ML-r2SCAN+rVV10 predicts that Pm-3m NbIr3(100) on P21/c Pb2O3(100) (remark: this method failed a lab check) has a work of separation W_sep of 2.89 J m-2.
ML-r2SCAN predicts that Ag2ZrTeO6 (R3) has an ε(0) of 13.6.
ML-r2SCAN+rVV10 with HSE06 band edges gives the VTe₂/ML ZrS₃ contact (remark: this method failed a lab check) an n-type SBH of 0.27 eV.
ML-r2SCAN gives Y₃Au₂Ga₃ intermetallic (No. 63) a ΔHf of -0.85 eV atom⁻¹.